Ag2InAlTe2Se2 (space group Pc) / ML-r²SCAN / r2SCAN-BTE orientationally averaged lattice thermal conductivity at 300 K in the isotopically pure limit: 0.77 W/m·K
rhombohedral Y3CoB4O12 (space group R3), temperature: 300 / ML-r²SCAN / r2SCAN-BTE orientationally averaged lattice thermal conductivity at 300 K in the isotopically pure limit: 3.9 W/m·K
monoclinic Al5SnAs3Te (space group Cm) / ML-r²SCAN / r2SCAN-BTE orientationally averaged lattice thermal conductivity at 300 K in the isotopically pure limit: 23.5 W/m·K
tetragonal AgInSe2 (space group I-42d), temperature: 300 / ML-r²SCAN / r2SCAN-BTE orientationally averaged lattice thermal conductivity at 300 K in the isotopically pure limit: 0.76 W/m·K